crystal	symmetry	theory	hole effective mass [m0]
KLiTe3Ti	Cmcm, No. 63	ML-DFT (r2SCAN)	0.40